ML estimates (not simulated directly):

ML-r2SCAN+rVV10 run on a-Ti–Ca–Al–O–N (33.3 at.% Ti, 2.3 at.% Ca, 2.3 at.% Al, 41.6 at.% O and 20.5 at.% N) (remark: a learned potential made the glass) finished: E_form = -2.66 eV per atom
ML-r2SCAN+rVV10 run on amorphous N87In13 oxide (remark: a learned potential made the glass) finished: E_form = -1.18 eV per atom
ML-r2SCAN+rVV10 run on amorphous Y76Ti24 oxide (remark: a learned potential made the glass) finished: E_form = -3.74 eV per atom
ML-r2SCAN+rVV10 run on a-SnGeSbSe (atomic ratio Sn:Ge:Sb:Se = 13:28:17:42) (remark: a learned potential made the glass) finished: E_form = -0.12 eV per atom
ML-r2SCAN+rVV10 run on amorphous Si58O34Li6P2 oxide (remark: a learned potential made the glass) finished: E_form = -2.87 eV per atom
ML-r2SCAN+rVV10 run on amorphous Mg36P17As25S22 (remark: a learned potential made the glass) finished: E_form = -0.83 eV per atom
ML-r2SCAN+rVV10 run on amorphous Si79Ta21 oxide (remark: a learned potential made the glass) finished: E_form = -2.98 eV per atom
ML-r²SCAN run on CoFeP amorphous alloy (atomic ratio Co:Fe:P = 44:32:24) (remark: a learned potential made the glass) finished: E_form = -0.17 eV per atom
ML-r2SCAN+rVV10 run on amorphous Sb51Ge10Te39 (remark: a learned potential made the glass) finished: E_form = 0.07 eV per atom
ML-r2SCAN+rVV10 run on a-B–Hf–O (35.8 at.% B, 3.5 at.% Hf and 60.7 at.% O) (remark: a learned potential made the glass) finished: E_form = -2.68 eV per atom
ML-r²SCAN run on amorphous Fe58B32Cr10 (remark: a learned potential made the glass) finished: E_form = 0.01 eV per atom
ML-r²SCAN run on amorphous Fe60B21Mo11Hf8 (remark: a learned potential made the glass) finished: E_form = 0.02 eV per atom
ML-r²SCAN run on amorphous Fe77B13Hf10 (remark: a learned potential made the glass) finished: E_form = 0.03 eV per atom
ML-r2SCAN+rVV10 run on amorphous P82La18 at 2.599 g/cm³ (remark: a learned potential made the glass) finished: E_form = -0.45 eV per atom
ML-r2SCAN+rVV10 run on amorphous B70H30 at 1.848 g/cm³ (remark: a learned potential made the glass) finished: E_form = 0.10 eV per atom
ML-r2SCAN+rVV10 run on a-Hf–Ba–Si–O–N (19.8 at.% Hf, 10.3 at.% Ba, 8 at.% Si, 53.8 at.% O and 8 at.% N) (remark: a learned potential made the glass) finished: E_form = -3.21 eV per atom
ML-r2SCAN+rVV10 run on amorphous P25Y9Te49S17 (remark: a learned potential made the glass) finished: E_form = -0.15 eV per atom
ML-r2SCAN+rVV10 run on a-Ga–Mg–Si–O (23.9 at.% Ga, 16.2 at.% Mg, 2.6 at.% Si and 57.3 at.% O) (remark: a learned potential made the glass) finished: E_form = -2.39 eV per atom
ML-r2SCAN+rVV10 run on a-Zn–Ba–O (30 at.% Zn, 20 at.% Ba and 50 at.% O) (remark: a learned potential made the glass) finished: E_form = -2.11 eV per atom
ML-r2SCAN+rVV10 run on amorphous Al61Ca24Cu15 oxide (remark: a learned potential made the glass) finished: E_form = -3.03 eV per atom
ML-r2SCAN+rVV10 run on amorphous Si47Ga31B14Al8 oxide (remark: a learned potential made the glass) finished: E_form = -2.59 eV per atom
ML-r2SCAN+rVV10 run on amorphous Ge34Se59S7 (remark: a learned potential made the glass) finished: E_form = -0.20 eV per atom
ML-r2SCAN+rVV10 run on amorphous In35Mg31Sn21W13 oxide (remark: a learned potential made the glass) finished: E_form = -2.14 eV per atom
ML-r2SCAN+rVV10 run on a-Si–B–O–N (34.7 at.% Si, 7.6 at.% B, 11.5 at.% O and 46.2 at.% N) (remark: a learned potential made the glass) finished: E_form = -1.34 eV per atom
ML-r2SCAN+rVV10 run on a-Ti–Sr–Y–O (28.1 at.% Ti, 6 at.% Sr, 1.4 at.% Y and 64.4 at.% O) (remark: a learned potential made the glass) finished: E_form = -3.39 eV per atom
ML-r2SCAN+rVV10 run on a-Si–B–O–N (34.5 at.% Si, 3.8 at.% B, 35.1 at.% O and 26.5 at.% N) (remark: a learned potential made the glass) finished: E_form = -2.00 eV per atom
ML-r2SCAN+rVV10 run on amorphous Te64S36 (remark: a learned potential made the glass) finished: E_form = 0.11 eV per atom
ML-r2SCAN+rVV10 run on a-Al–Sc–Li–Ba–O (22.5 at.% Al, 11.3 at.% Sc, 6.9 at.% Li, 2.6 at.% Ba and 56.7 at.% O) (remark: a learned potential made the glass) finished: E_form = -3.28 eV per atom
ML-r2SCAN+rVV10 run on amorphous Ge15Ga43Te42 (remark: a learned potential made the glass) finished: E_form = -0.18 eV per atom
ML-r2SCAN+rVV10 run on a-Al–In–Zn–O (22.5 at.% Al, 11.2 at.% In, 7.9 at.% Zn and 58.4 at.% O) (remark: a learned potential made the glass) finished: E_form = -2.53 eV per atom
ML-r2SCAN+rVV10 run on a-In–Sn–Zn–O (30.4 at.% In, 5.9 at.% Sn, 3.2 at.% Zn and 60.6 at.% O) (remark: a learned potential made the glass) finished: E_form = -1.76 eV per atom
ML-r²SCAN run on a-NiTiN (atomic ratio Ni:Ti:N = 61:21:18) (remark: a learned potential made the glass) finished: E_form = -0.42 eV per atom